Rough figures, taken from calculations and perturbed at random

[approximate HSE06 hybrid DFT] Si3N4 (P63/m), H migration by the interstitial mechanism, β-phase, charge +1: migration barrier E_m in the [0 0 1] direction = 0.65 eV
[approximate HSE06 hybrid DFT] α-quartz SiO2 (P3221), As on Si's site next to a vacancy of Si (remark: As_Si–v_Si(-1) has rearranged away from the named sites; the host may rearrange around As_Si–v_Si(-1); the host may rearrange around v_Si(-2)): E_bind ((As(Si)–V(Si))⁻¹ from As(Si)⁺¹ + V(Si)⁻², positive if bound) = 3.81 eV
[approximate HSE06 hybrid DFT] monoclinic HfO₂ (P2₁/c), vacancy-Ba pair (VO–BaHf) (remark: at or just beyond a band edge in HSE06): (-3/-4) charge transition level above the VBM = 6.15 eV
[approximate HSE06 hybrid DFT] InGaZnO4 (P2/m), Al on Ga's site next to a vacancy of In, an ordered alloy (remark: Al_Ga–v_In(-2) can rearrange into a lower defect; Al_Ga–v_In can rearrange into a lower defect): (-2/-3) charge transition level below the CBM = 1.31 eV